# ML estimates for materials that may not exist (not simulated directly)

* V6WAl2 (space group P-31m), (10-10) surface: ML-r2SCAN surface energy σ 2.6 J m-2